formula, space group, case, theory, remark, result
Bi7InS12, Pm, temperature: 300, ML-r²SCAN+rVV10, -, mean lattice thermal conductivity with one isotope of each element at 300 K by the Boltzmann equation in r2SCAN 0.97 W/(m K)
RuNb7Si8O32(001) surface, I-42m, -, ML-r2SCAN, -, surface energy 1.11 J/m²
rhombohedral Bi(0001)/orthorhombic Cd2GeAs4(001) interface, -, -, ML-r²SCAN+rVV10, this method failed a lab check, work of separation 0.42 J/m²
RuAl/AlGaN2(10-10) Schottky junction, -, -, ML-r²SCAN with HSE06 band edges, this method failed a lab check, electron barrier 2.07 eV
Sr2HfS4(120) surface, Pbam, from the bulk band edges, ML-r2SCAN, -, ionization potential 4.73 eV
"glassy Sb-Te-Si-P (38 at.% Te, 13 at.% Si and 10 at.% P, balance Sb)", -, -, ML-r²SCAN+rVV10, a learned potential made the glass, formation energy 0.06 eV/atom
Ca3Fe3Co3Sn9Ir2, P3m1, -, ML-r2SCAN, -, plasma frequency 2.28 eV
CuPd(110) coating on InTaO4(010), -, -, ML-r²SCAN+rVV10, this method failed a lab check, work of separation 1.39 J/m²
La2TaZnGe2Pd7, Pm, -, ML-r2SCAN, -, predicted band gap 0.00 eV
NiV3O8, P21/m, -, ML-r²SCAN+U, -, energy of formation -2.16 eV per atom
Ba2As2TeO9(110) surface, P-1, -, ML-r2SCAN, -, ionization potential 6.17 eV
Fe3Cu3Si2, P-1, -, ML-r2SCAN, -, shear modulus 63 GPa
SrCaGa2Si2N6, P1, -, ML-HSE06, -, electronic permittivity 4.60
"glassy SiZrON (35.4 at.% Si, 3.1 at.% Zr, 30.8 at.% O and 30.8 at.% N)", -, -, ML-r²SCAN+rVV10, a learned potential made the glass, formation energy -1.96 eV/atom
Y2Zr6N9, P-31m, "V_N^{×} center, N-rich regime", ML-r2SCAN, -, defect formation energy 3.71 eV
CsLi2AcSb2, P-3m1, -, ML-r²SCAN+rVV10, -, energy of formation -0.99 eV per atom